Estimates, from a fitted model

# ML-estimated fundamental gap [eV]; ML-estimated volume per atom [Å³/atom]; ML-estimated formation enthalpy per atom [eV/atom]
RbEr$_{0.4}$Dy$_{1.6}$AsS$_7$: 2.4, 25, -1.3
Tl$_2$Hf(AsS$_3$)$_2$: 1.7, 25, -0.66
SbSCl: 2.3, 25, -0.62
RbGdCdSe$_3$: 2.7, 30, -1.5
Cs2SnI5.11Br0.89: 1.3, 43, -1.1
Sn(ZnSe$_2$)$_2$: 1.8, 25, -0.66
Cu$_{0.55}$Ga$_{0.18}$Ge$_{0.82}$S$_2$: 2.0, 21, -0.49
Ba$_2$LuVO$_6$: 2.6, 14.7, -3.3
Mg3CdC6Se6N6Cl2: 3.8, 22, -0.26
Dy$_3$Lu$_{10}$Ga$_2$P$_3$S$_{30}$: 2.4, 21, -1.7
Pd6NS5Cl: 1.0, 17.0, -0.32
TbAgP$_2$S$_6$: 2.4, 22, -0.9
NdNa3I6: 3.5, 40, -1.5
Ba$_2$ZnTeO$_6$: 3.7, 13.6, -2.4
monoclinic Li$_2$PdSe$_3$ (#12): 1.0, 19.7, -0.77
KTm0.06Ho0.94S2: 3.9, 25, -2.2